Estimated by a model fitted to DFT

4H-SiC, complex of one Se atom in place of a host C atom and a single Ag atom replacing Si at nearest-neighbour separation
functional: surrogate HSE06
energy lowering upon pairing, Ag_Si(-1) + Se_C(+2) → Ag_Si–Se_C(+1): 1.81 eV

monoclinic HfO2 (space group P21/c), first-neighbour pair formed by Al on the Hf sublattice and a single Li atom replacing Hf
functional: surrogate HSE06
fixed-charge binding energy (q = +1): 1.22 eV